At the ML-HSE06 level, As2MoO6 (P-31m) shows a high-frequency relative permittivity of 5.94.